* LaUCu2Ga2 (space group P-3m1): ML-r²SCAN volume 21 Å³/atom
* Na3YO3 (space group P21/c): ML-r2SCAN shifted to the HSE06 gap predicted onset above band gap 0.15 eV
* Ba2Cu4Ga5 (space group C2/m): ML-r²SCAN interband ε2 (1.5 eV) 27
* CdGa4As4Se (space group C2): ML-r²SCAN distance to the next valence band 0.00 eV
* SrIrO2 (space group P63/mmc): ML-r2SCAN shifted to the HSE06 gap refractive index at 589 nm 2.5
* CaNiSe2 (space group Pm): ML-r2SCAN+rVV10 shifted to the HSE06 gap onset of direct absorption at 10 per μm 1.8 eV
* LiSmP4O12 (space group C2/c): ML-r²SCAN mean phonon frequency 529 cm-1
* MgGa2Sn (space group P4/mmm): ML-r²SCAN reflectance (dip in reflectance) 80 %
* Ti6LiIr5 (space group Cmmm): ML-r²SCAN cohesive energy with spin-orbit coupling 6.0 eV/atom
* tungsten dioxide (space group P63/mmc), Ti-for-W substitution (Ti_W): ML-r2SCAN+rVV10 with HSE06 band edges (remark: further charges may be stable) transition level below conduction band (0/-1) 1.4 eV
* Tl5Co2S4F (space group I4mm): ML-r²SCAN distance to the next conduction band of its spin 0.1 eV
* Cs6CdCl8 (space group R-3): ML-r2SCAN+rVV10 distance to the next valence band 0.00 eV